Machine-learning estimates, not calculations

At the surrogate r2SCAN+rVV10 level, a film of RuAl (110) on wolframite-type InTaO₄ (1̄11) (remark: this method failed a lab check: a work of adhesion's change between two substrates) shows an ideal work of separation of 1.72 J/m^2.